These calculated values have been blurred a little, so none is exact

Compound, System, Functional, Remark, Result
diamond, substitutional N on the C sublattice paired with a vacant C site, approximate HSE06, -, energy of the -1/-2 transition above the valence band top 4.82 eV
alpha-Al2O3, La-on-Al substitution next to Zn occupying one Al site, approximate HSE06, La_Al–Zn_Al(+3) may not be converged; the host may rearrange around La_Al–Zn_Al(+2); the host may rearrange around La_Al–Zn_Al(+3), E(+3/+2) − E_VBM -0.25 eV
hexagonal La2O3, O vacancy as a nearest neighbour of a vacancy left by a missing O atom, approximate HSE06, -, +1/0 charge-state transition energy above the VBM 4.32 eV
bulk 2H-MoS2, P on S's site next to a vacancy of S, approximate HSE06, P_S–v_S(-2) has its parts in two layers; P_S–v_S(-3) has its parts in two layers, -2/-3 thermodynamic level (from VBM) 1.52 eV